All values below are estimates from a machine-learned model of what the named method would give, not calculations or measurements. Some random noise has been added.

Note on the CuPd(110)/MgF2(101) (rutile structure) interface with 12.8 atoms of Zr per square nanometre (remark: not checked against measurements): relaxed separation energy per unit area with surrogate r2SCAN is 0.91 J/m2.
In the case of 4H-type SiC(11-20) covered first with 8.4 atoms/nm² of S and then with Sn(100) (remark: not checked against measurements), the relaxed separation work (lower of the values for leaving the impurity on the film or on the substrate) from surrogate r2SCAN is 0.70 J/m2.
For the CuPd(110)/PdCoO2(01-12) (delafossite structure) interface with 5.8 atoms of F per square nanometre (remark: not checked against measurements), the work of adhesion (energy per area to part the interface into relaxed surfaces, leaving the impurity where the energy is lower) at the surrogate r2SCAN level of theory is 1.1 J/m2.
For the separation energy per unit area (after relaxation, impurity kept on the side that minimizes the energy) of Pd(001) bonded to Li3PO4(010) (lithiophosphate structure) with 1.4e15 atoms/cm² of S in between (remark: this method failed a lab check: a work of adhesion's change between two substrates), surrogate r2SCAN+rVV10 yields 0.49 J/m².
Checked the surrogate r2SCAN+rVV10 relaxed film-substrate work of separation for Ir(111) in contact with TiO2(101) (rutile structure) across an interface containing S at a dose of 1.1e15 cm^-2 (remark: this method failed a lab check: a work of adhesion's change between two substrates) and got about 0.57 J/m².
We consider the NiAl(110)/rock salt-type NbN(001) boundary decorated with 0.60 ML of H (remark: this method has passed no lab check, and failed one on pairs that react), for which the surrogate r2SCAN+rVV10 relaxed work of separation (cost per unit area of detaching the film, with the impurity on the more favourable face) is about 0.90 J/m2.
Checked the surrogate r2SCAN relaxed interfacial work of separation for the Pt(001)/scheelite-type SrMoO4(112) stack with S at a dose of 7.4e14 cm^-2 between the layers (remark: not checked against measurements) and got about 0.08 J/m².
The relaxed separation energy per unit area obtained with surrogate r2SCAN+rVV10 for Os(0001) on Nb2O5(111) (B-type pentoxide structure) with B at a coverage of 0.25 ML where the two meet (remark: this method failed a lab check: a work of adhesion's change between two substrates) is about 1.76 J/m².
The relaxed adhesion energy (work per area to split the interface, minimized over which surface keeps the impurity) obtained with surrogate r2SCAN+rVV10 for Rh(111)/rock salt-type LiF(110) with a sheet density of 9.0e14 F atoms per cm² between film and substrate (remark: this method failed a lab check: a work of adhesion's change between two substrates) is about 1.0 J/m².
Estimated interfacial work of separation (both surfaces relaxed, impurity retained by the one that binds it more strongly) for the Co(0001)/monoclinic tungsten trioxide-type WO3(001) interface after the addition of Al at an areal density of 7.4 nm^-2 (remark: not checked against measurements) (surrogate r2SCAN): 1.6 J/m².
Property: relaxed adhesion energy (work per area to split the interface, minimized over which surface keeps the impurity); system: the TiN(001)/C-ended ζ-Fe2N-type W2C(110) interface with H at a coverage of 0.61 ML (remark: this method has passed no lab check, and failed one on pairs that react); surrogate r2SCAN+rVV10 value: about 0.76 J/m2.
